Surrogate-model predictions

surrogate r2SCAN+rVV10 run on ScB12(111) with a ScB2(0001) overlayer finished: work of separation W_sep = 7.53 J/m²
surrogate r2SCAN+rVV10 run on I41md TaAs(001) on P6/mmm BaAg5(11-21) finished: work of separation W_sep = 1.88 J/m²
surrogate r2SCAN+rVV10 run on GdAlO3(001) with a Nb5Te4(100) overlayer (remark: this method failed a lab check: work of separation) finished: work of separation W_sep = 0.62 J/m²
surrogate r2SCAN+rVV10 run on AgInO2(01-12) with a TaP(001) overlayer (remark: this method failed a lab check: work of separation) finished: work of separation W_sep = 3.17 J/m²
surrogate r2SCAN+rVV10 run on Li(110) with a Ti3AlN(100) overlayer finished: work of separation W_sep = 1.7 J/m²
surrogate r2SCAN+rVV10 run on Nb(111) with a ThNi2(0001) overlayer finished: work of separation W_sep = 4.23 J/m²
surrogate r2SCAN+rVV10 run on andalusite-structured Al2SiO5(101)/Cu(001) interface (remark: this method failed a lab check: a work of adhesion's change between two substrates) finished: work of separation W_sep = 0.85 J/m²
surrogate r2SCAN+rVV10 run on Pd2Ge(11-21) with a cubic La(100) overlayer finished: work of separation W_sep = 2.76 J/m²